{"formula": "ordered Al₀.₂₅Ga₀.₇₅P", "sg": "P4̄3m", "case": "P on the Al site (P_{Al})", "xc": "ML-DD-RSH-CAM", "remark": "further charges may be stable", "E(0/+) - E_VBM [eV]": 1.55}
{"formula": "TmTl(100) [Pm3̄m]/HfO₂(001) [P4₂/nmc] interface", "xc": "ML-r²SCAN+rVV10", "remark": "this method failed a lab check", "ideal work of separation [J m⁻²]": 2.71}
{"formula": "(202̄1)-oriented SrTi₅ surface", "sg": "P6/mmm", "xc": "ML-LDA", "E_vac − EF [eV]": 3.32}
{"formula": "B₁₃H₂₃N₃O₃", "sg": "P1", "xc": "ML-r²SCAN+rVV10", "ΔEf [eV atom⁻¹]": -0.39}